Surrogate-model predictions

[estimated r2SCAN+rVV10] Pd (110) [Fm-3m]/Ga2O3 (0001) [R-3c] (remark: this method failed a lab check: work of separation): work of separation = 1.49 J/m2
[estimated r2SCAN+rVV10] ZnTe (110) [F-43m]/YNiSb (110) [F-43m]: work of separation = 1.59 J/m2
[estimated r2SCAN+rVV10] TaIr3 (111) [Pm-3m]/Mg (10-10) [P63/mmc]: work of separation = 3.05 J/m2
[estimated r2SCAN+rVV10] C-terminated antiperovskite-structured Ti3AlC (111)/Cd (0001) interface (remark: this method has passed no lab check, and failed one on pairs that react): work of separation = 1.88 J/m2
[estimated r2SCAN+rVV10] Rb2O (110) [Fm-3m]/SiGe (110) [F-43m]: work of separation = 1.36 J/m2
[estimated r2SCAN+rVV10] paratellurite-structured TeO2 (101)/Sb (0001) interface (remark: this method failed a lab check: a work of adhesion's change between two substrates): work of separation = 0.24 J/m2
[estimated r2SCAN+rVV10] NiAl (110) [Pm-3m]/Ca3Ti2O7 (100) [Cmc21] (remark: this method failed a lab check: work of separation): work of separation = 1.14 J/m2
[estimated r2SCAN+rVV10] V3Ge (100) [Pm-3n]/MgCu2 (100) [Fd-3m]: work of separation = 3.49 J/m2
[estimated r2SCAN+rVV10] Pnma NiGe(001) on P-6m2 ZrTe(11-20): work of separation = 1.84 J/m2
[estimated r2SCAN+rVV10] R-3m Sb2Te2Se(0001) on I4/mmm Sm2O2Te(102): work of separation = 0.42 J/m2
[estimated r2SCAN+rVV10] Sb2Te (0001) [P-3m1]/Dy2O2Te (103) [I4/mmm] (remark: this method failed a lab check: work of separation): work of separation = 0.34 J/m2
[estimated r2SCAN+rVV10] Fe3Al (110) [Fm-3m]/BaTiF6 (01-12) [R-3m] (remark: this method failed a lab check: work of separation): work of separation = 0.71 J/m2
[estimated r2SCAN+rVV10] orthorhombic perovskite-structured CaTiO3 (100)/Al (001) interface (remark: this method failed a lab check: a work of adhesion's change between two substrates): work of separation = 1.12 J/m2
[estimated r2SCAN+rVV10] Hf3AlN (001) [Cmcm]/NbSe2 (0001) [P63/mmc]: work of separation = 2.18 J/m2
[estimated r2SCAN+rVV10] LaSb (100) [Fm-3m]/Ir (111) [Fm-3m]: work of separation = 2.79 J/m2
[estimated r2SCAN+rVV10] FePt (001) [P4/mmm]/NbRu (111) [P4/mmm]: work of separation = 4.8 J/m2
[estimated r2SCAN+rVV10] HoTl (110) [Pm-3m]/Pt2Ge (10-11) [P-62m]: work of separation = 3.39 J/m2
[estimated r2SCAN+rVV10] TaGe2 (10-11) [P6222]/HoMg (100) [Pm-3m]: work of separation = 3.04 J/m2
[estimated r2SCAN+rVV10] Pnma TiSi(001) on Pnma BaCO3(001) (remark: this method failed a lab check: work of separation): work of separation = 1.28 J/m2
[estimated r2SCAN+rVV10] R-3m RbTmO2(0001) on P-3m1 Ba5Ta4O15(0001): work of separation = 0.66 J/m2
[estimated r2SCAN+rVV10] Hf (10-10) [P63/mmc]/CdBr2 (0001) [P63mc] [4H polytype] (remark: this method failed a lab check: work of separation): work of separation = 0.75 J/m2
[estimated r2SCAN+rVV10] Nb (110) [Im-3m]/FeAl6 (111) [Cmcm]: work of separation = 3.61 J/m2
[estimated r2SCAN+rVV10] P63/mmc Cd(10-11) on Fd-3m LiZn(100): work of separation = 1.88 J/m2
[estimated r2SCAN+rVV10] PbBrF (001) [P4/nmm]/ZnGa2O4 (100) [Fd-3m]: work of separation = 0.92 J/m2
[estimated r2SCAN+rVV10] In (001) [I4/mmm]/BaAu2O4 (112) [I41/a] (remark: this method failed a lab check: work of separation): work of separation = 2.96 J/m2
[estimated r2SCAN+rVV10] PtSn (10-10) [P63/mmc]/NbN (100) [Fm-3m]: work of separation = 1.25 J/m2
[estimated r2SCAN+rVV10] NiMnSb (110) [F-43m]/ZnTe (110) [F-43m] (remark: this method failed a lab check: work of separation): work of separation = 1.45 J/m2
[estimated r2SCAN+rVV10] WSi2 (110) [I4/mmm]/AuZn (111) [Pm-3m]: work of separation = 2.72 J/m2
[estimated r2SCAN+rVV10] ZnSiN2 (010) [Pna21]/TeO3 (01-12) [R-3c]: work of separation = 3.23 J/m2
[estimated r2SCAN+rVV10] Cu2SnTe3 (010) [Imm2]/FeNi3 (110) [Pm-3m]: work of separation = 2.34 J/m2
[estimated r2SCAN+rVV10] Ce(111) on BN(0001) (layered boron nitride structure) (remark: this method failed its lab check): work of separation = 0.33 J/m2
[estimated r2SCAN+rVV10] CaAg (010) [Cmcm]/BeO (0001)A [P63mc] (remark: this method failed a lab check: work of separation): work of separation = 1.42 J/m2